Machine-learning estimates for known or invented materials (not first-principles results)

When amorphous Si₅₃B₂₂Fe₁₄Cu₁₁ is calculated with ML-r2SCAN (remark: a learned potential made the glass), the density is 4.73 g/cm³.
When amorphous Ge₂₆In₁₆Te₃₈Se₂₀ is calculated with ML-r²SCAN+rVV10 (remark: a learned potential made the glass), the density is 5.42 g/cm³.
When amorphous 48.9ZnO–32.2ZrO₂–11.1Ga₂O₃–7.8SnO₂ (mol%) is calculated with ML-r²SCAN+rVV10 (remark: a learned potential made the glass), the density is 5.55 g/cm³.
When amorphous As₅₂Se₃₇Te₁₁ is calculated with ML-r²SCAN+rVV10 (remark: a learned potential made the glass), the density is 4.67 g/cm³.
When amorphous As36Ge4Se57Ag3 is calculated with ML-r²SCAN+rVV10 (remark: a learned potential made the glass), the density is 4.58 g/cm³.
We ran ML-r2SCAN on amorphous Ni₄₁Fe₃₉Zr₂₀ (remark: a learned potential made the glass) and found that its density is 7.92 g/cm³.
We ran ML-r2SCAN on amorphous Zr₄₅Pt₄₁Ge₁₀P₄ (remark: a learned potential made the glass) and found that its density is 11.30 g/cm³.
We ran ML-r²SCAN+rVV10 on amorphous Te₇S₉₃ (remark: a learned potential made the glass) and found that its density is 2.32 g/cm³.